Approximate values: calculated results with some random noise added.

Checked the approximate HSE06 + SOC CBO (Ge − Si₀.₆₈₇₅Ge₀.₂₁₈₇₅Sn₀.₀₉₃₇₅) for the Si₀.₆₈₇₅Ge₀.₂₁₈₇₅Sn₀.₀₉₃₇₅–Ge heterointerface on Ge(001) and got about 0.29 eV.
Modelling Pnma YCrO3(100) on F-43m SiC(110) with approximate r2SCAN+rVV10 with HSE06 band edges, one finds that the CBO (YCrO₃ − SiC) is about 0.67 eV.
System: migration of the carbon interstitial in zincblende BN (F4̄3m, #216, +2 charge state); functional: approximate r2SCAN; ΔEm for 3D migration: about 1.6 eV.
Approximate HSE06 | the complex formed by substitutional carbon on the oxygen site and substitutional lanthanum on the hafnium site in polar orthorhombic HfO₂ (Pca2₁, #29) | pair binding energy (energy released on pairing) for (C_O-La_Hf)⁰ from C_O⁺¹ + La_Hf⁻¹ | about 1.09 eV
Entry for cobalt containing dissolved carbon at 750 kelvin: approximate r2SCAN minimum segregation energy = about -1.0 eV.
The predicted VBO (CdZnTe₂ − GaP) for P-4m2 CdZnTe2(100) [zincblende (110)] on F-43m GaP(110), using approximate r2SCAN+rVV10 with HSE06 band edges, is about 0.15 eV.
When vacancy-mediated cobalt diffusion on the platinum sublattice in fcc Pt (Fm3̄m, #225) (remark: In r2SCAN the guest polarises the host, so that the supercell has 24 Bohr magnetons at the lowest form, and 20 at the saddle; The program warned of saddle_point at the lowest form or on the highest hop, so an electronic state may not be the lowest) is treated with approximate r2SCAN, the Arrhenius activation energy for diffusion is about 2.62 eV.
